compound, method, remark, dielectric constant κ (static)
amorphous Si91B9 oxynitride with 45% N, ML-r2SCAN, a learned potential made the glass, 5.63
melt-quenched amorphous aluminum silicon lanthanum hafnium oxide (Al0.44Si0.33La0.15Hf0.08O1.705), ML-r2SCAN, a learned potential made the glass, 9.6
"melt-quenched amorphous Te-Se-Ge (33 at.% Se and 15 at.% Ge, balance Te)", ML-r2SCAN, a learned potential made the glass, 19.6
amorphous Si61Ta27Al12 oxynitride with 62% N, ML-r2SCAN, a learned potential made the glass, 11.1
melt-quenched amorphous hafnium yttrium niobium oxide (Hf0.59Y0.32Nb0.09O1.885), ML-r2SCAN, a learned potential made the glass, 20.0
amorphous Si80Zr9B6Ca5 oxynitride with 64% N, ML-r2SCAN, a learned potential made the glass, 8.6
melt-quenched amorphous yttrium hafnium lanthanum oxide (Y0.58Hf0.27La0.15O1.635), ML-r2SCAN, a learned potential made the glass, 20.0
melt-quenched amorphous tantalum lanthanum aluminum oxide (Ta0.74La0.16Al0.1O2.24), ML-r2SCAN, a learned potential made the glass, 18.1
melt-quenched amorphous barium bismuth lead oxide (Ba0.53Bi0.3Pb0.17O1.15), ML-r2SCAN, a learned potential made the glass, 15.5
melt-quenched amorphous tantalum aluminum bismuth oxide (Ta0.72Al0.18Bi0.1O2.22), ML-r2SCAN, a learned potential made the glass, 16.7
melt-quenched amorphous zirconium bismuth tellurium oxide (Zr0.56Bi0.34Te0.1O1.83), ML-r2SCAN, a learned potential made the glass, 23.5
amorphous Al40Fe38P22 oxide, ML-r2SCAN, a learned potential made the glass, 8.4
"melt-quenched amorphous SiAlBLaON (13.9 at.% Si, 12.6 at.% Al, 10.1 at.% B, 5.5 at.% La, 34.2 at.% O and 23.8 at.% N)", ML-r2SCAN, a learned potential made the glass, 9.6
melt-quenched amorphous Ge-doped HfO2 (15 cation % Ge), ML-r2SCAN, a learned potential made the glass, 17.1
amorphous Sn72Si20In8 oxide, ML-r2SCAN, a learned potential made the glass, 12.5
melt-quenched amorphous tantalum lanthanum hafnium oxide (Ta0.54La0.36Hf0.1O2.09), ML-r2SCAN, a learned potential made the glass, 20.4